Properties predicted by machine learning.

ML-r2SCAN+rVV10 run on As2TeSeBr2 (Pm) finished: density-of-states mass of conduction electrons = 0.5 m_e
ML-r2SCAN+rVV10 and r2SCAN run on Ca2MgAsP (Cmc21) finished: maximum shear piezoelectric coefficient d = 12 pC/N